Pb(111) on LiYF4(112) (scheelite structure) | ML-r2SCAN+rVV10 (remark: this method failed a lab check) | work of adhesion (limited to the metal's work of cohesion) 0.263 J/m2
Ir(111) in contact with WSi2(101) | ML-r2SCAN+rVV10 (remark: this method failed a lab check) | work of adhesion (limited to the metal's work of cohesion) 4.48 J/m2
Na(110) in contact with YTaO4(−111) | ML-r2SCAN+rVV10 (remark: this method failed a lab check) | work of adhesion (limited to the metal's work of cohesion) 0.490 J/m2
CuZn(110) in contact with MgF2(101) | ML-r2SCAN+rVV10 (remark: this method failed a lab check) | work of adhesion (limited to the metal's work of cohesion) 0.433 J/m2
Sn(100) in contact with CaF2(110) | ML-r2SCAN+rVV10 (remark: this method failed a lab check) | work of adhesion (limited to the metal's work of cohesion) 0.354 J/m2
Au(001) on Al-ended Ti2AlC(0001) (211 MAX structure) | ML-r2SCAN+rVV10 (remark: this method failed a lab check) | work of adhesion (limited to the metal's work of cohesion) 2.86 J/m2
Al(111) in contact with α-cristobalite-type SiO2(101) | ML-r2SCAN+rVV10 (remark: this method failed a lab check) | work of adhesion (limited to the metal's work of cohesion) 0.231 J/m2
Cu3Au(111) in contact with quartz-type GeO2(0001) | ML-r2SCAN+rVV10 (remark: this method failed a lab check) | work of adhesion (limited to the metal's work of cohesion) 0.395 J/m2
V(110) in contact with Sr-terminated SrSnO3(010) | ML-r2SCAN+rVV10 (remark: this method failed a lab check) | work of adhesion (limited to the metal's work of cohesion) 1.49 J/m2
Pb(001) in contact with Ta-terminated tungsten carbide-type TaN(0001) | ML-r2SCAN+rVV10 (remark: this method failed a lab check) | work of adhesion (limited to the metal's work of cohesion) 0.93 J/m2
Pd(001) in contact with zinc blende-type SiC(110) | ML-r2SCAN+rVV10 (remark: this method failed a lab check) | work of adhesion (limited to the metal's work of cohesion) 3.71 J/m2
Rh(111) in contact with Al-terminated Nb2AlC(0001) | ML-r2SCAN+rVV10 (remark: this method failed a lab check) | work of adhesion (limited to the metal's work of cohesion) 5.1 J/m2
Au(111) in contact with LaAlO3(10−10) | ML-r2SCAN+rVV10 (remark: this method failed a lab check) | work of adhesion (limited to the metal's work of cohesion) 0.73 J/m2
Ba(110) on Sr-ended SrHfO3(101) (orthorhombic perovskite structure) | ML-r2SCAN+rVV10 (remark: this method failed a lab check) | work of adhesion (limited to the metal's work of cohesion) 0.81 J/m2
Pt(111) in contact with Ti-terminated TiB2(0001) | ML-r2SCAN+rVV10 (remark: this method failed a lab check) | work of adhesion (limited to the metal's work of cohesion) 4.15 J/m2
Ga(010) in contact with ZnO(10−10) | ML-r2SCAN+rVV10 (remark: this method failed a lab check) | work of adhesion (limited to the metal's work of cohesion) 1.46 J/m2